Learned estimates of DFT results for real and hypothetical materials

formula & space group & theory & largest squared thickness coupling factor [%] \\
\hline
Ca4Zn3H14 & P-62m & ML-DFT (r2SCAN) & 1.86 \\
Ni2Mn3O8 & Pmn21 & ML-r2SCAN+U and PBEsol+U & 0.21 \\
ZnPbFe4O8 & F-43m & ML-r2SCAN+U and HSE06 & 0.28 \\
AgMgGaTe3 & Cm & ML-r2SCAN+rVV10 and r2SCAN & 0.23 \\